These calculated values have been blurred a little, so none is exact.

For a H–Hf defect pair (H<sub>i</sub>–Hf<sub>Al</sub>) in corundum (aluminum oxide), the transition level below conduction band (0/-1) expected from approximate hybrid DFT (HSE06) is 0.66 eV.
Checked the approximate HSE06 + spin-orbit coupling hole barrier from the first layer into the second for In0.375Al0.625As0.5P0.5/In0.625Ga0.375As0.0625P0.9375 on GaAs0.875Sb0.125(110) and got about -0.13 eV.
Density functional theory with approximate DFT (r2SCAN) puts the segregation energy (from the interior of In0.25Ga0.75N) for an interstitial fluorine atom at the interface of In<sub>0.25</sub>Ga<sub>0.75</sub>N grown on (0001)-oriented GaN (2.85×10¹⁴ atoms/cm²) at 0.00 eV.
For a Sn–Lu defect pair (Sn<sub>Hf</sub>–Lu<sub>Hf</sub>) in monoclinic hafnia (P2<sub>1</sub>/c), approximate hybrid DFT (HSE06) gives the metastable transition level above valence band (-2/-3) as 4.58 eV.
For Cu-doped hcp-Co at 600 K, the free energy of segregation to grain boundaries at the approximate DFT (r2SCAN) level of theory is about -0.22 eV.
For the migration barrier (in all three dimensions) of C migration by the interstitial mechanism in SiO2 (P3221, α-quartz, charge 0) (remark: The r2SCAN search in 72 sites also met a path whose top is at only about 2.5 eV; The lowest form's or the saddle's largest moves, in the smaller cell and then in HSE06, add up to over 0.8 Å, so HSE06's value is less sure), approximate hybrid DFT (HSE06) yields 3.0 eV.
For a system consisting of a vacancy of Ti next to interstitial H in anatase TiO2 (I41/amd) (remark: the host may rearrange around v_Ti–H_i(+1); the host may rearrange around v_Ti(0)), the approximate hybrid DFT (HSE06) binding energy (positive if they attract) (v_Ti(0) + H_i(+1) → v_Ti–H_i(+1)) is about 1.12 eV.
If approximate hybrid DFT (HSE06) is used for a vacancy–B defect pair (V<sub>N</sub>–B<sub>N</sub>) in hexagonal boron nitride (remark: B_N–v_N(-1) has rearranged away from the named sites; B_N–v_N(-2) has rearranged away from the named sites), the resulting transition level above valence band (-1/-2) is 5.29 eV.
What does approximate hybrid DFT (HSE06) give for the binding energy (positive if they attract) (Fermi level at the conduction band's bottom) of a H–Mg defect pair (H<sub>i</sub>–Mg<sub>Ga</sub>) in zinc blende gallium(III) phosphide (F-43m)? -0.3 eV.
Our approximate r2SCAN+rVV10 with HSE06 band edges estimate of the electron barrier from the lower sheet into the upper for the PtSTe/PdS<sub>2</sub> vdW heterojunction is about 0.4 eV.
In this work, the upper bound on the migration barrier (in all three dimensions) for Ca migration by the vacancy mechanism in ZnO (P63mc, wurtzite, on Zn's site, paired with a vacancy of Zn, charge -2) at the approximate DFT (r2SCAN) level is about 1.21 eV.
The approximate DFT (r2SCAN) prediction for the upper bound on the migration barrier (in all three dimensions) of N-vacancy-assisted migration of N-site O in gallium(III) nitride (GaN) (P6<sub>3</sub>mc, wurtzite, +2 charge state) (remark: The guest and the vacancy have formal charges of one sign, so they may repel, and be kept together only by the definition) is 5.00 eV.
For F as an interstitial at the interface of In0.25Ga0.75N on GaN(0001) (2.85×10¹⁴ per cm²), approximate DFT (r2SCAN) gives the segregation energy (from the interior of GaN) as about -0.65 eV.
Within the approximate r2SCAN+rVV10 with HSE06 band edges approximation, the electron barrier for Ga (010) on top of wurtzite-type GaN (11−20) takes the value 1.25 eV.
The approximate r2SCAN+rVV10 with HSE06 band edges prediction for the hole barrier from the lower sheet into the upper of the GaS/SiH vdW heterojunction (remark: this method failed a lab check: barrier for holes) is 1.5 eV.
The transition level below conduction band (+1/0) that approximate hybrid DFT (HSE06) assigns to an O vacancy (V<sub>O</sub>) in sapphire (aluminum oxide) is about 4.05 eV.
Approximate DFT (r2SCAN) puts the top of the highest hop in which the guest moves for Al migration by the vacancy mechanism in Ta (Im-3m, bcc, on Ta's site, paired with a vacancy of Ta) at about 0.96 eV.
